Estimates from a network trained on simulations

With ML-r2SCAN+rVV10, we obtain for Ag(001) deposited on TiC(110) (remark: this method failed a lab check) an ideal work of separation of 2.37 J/m^2.